Throughout this document, values are a machine-learned model's estimates of what the named functional would produce, not calculations or measurements. Some random noise has been added.

ML-hybrid DFT (HSE06) E$_{bind}$ for neutral defects (positive if bound) for a nearest-neighbor Ru$_{Be}$–S$_{i}$ pair in bromellite (BeO): 6.93 eV.
The ML-DFT (r2SCAN) functional places the interfacial segregation energy (energy at the preferred interface site, taking the semiconductor interior as zero) for a substitutional magnesium atom at an interface site in the Al$_{0.6}$Ti$_{0.4}$O$_{1.7}$/Si(100) stack (remark: an idealized interface; a learned potential made the glass) at about -1.50 eV.
As for a complex of a silicon-site vacancy and molybdenum on the silicon site in 4H-SiC (P63mc), the binding energy of the complex for neutral pair from neutral constituents (positive if bound) with ML-hybrid DFT (HSE06) comes out at about 1.5 eV.
With ML-hybrid DFT (HSE06), the complex binding energy for neutral pair from neutral constituents (isolated defects minus complex) for a defect pair of Au at the Sn position and Mg at the Sn position ($\mathrm{Au_{Sn}}$–$\mathrm{Mg_{Sn}}$) in tetragonal SnO is about 0.32 eV.
[ML-DFT (r2SCAN)] The relaxed work of separation (cost per unit area of detaching the film, with the impurity on the more favourable face) for Re(0001) bonded to VB(111) with sulfur at a dose of 4.8e14 cm^-2 in between (remark: not checked against measurements) is about 1.7 J/m^2.
ML-hybrid DFT (HSE06) predicts the association energy (> 0 is attractive) for neutral defects for a substitutional F impurity at the Ge site next to a substitutional Sr impurity at the Ge site in zinc-blende SiGe (an ordered alloy) to be about 3.4 eV.
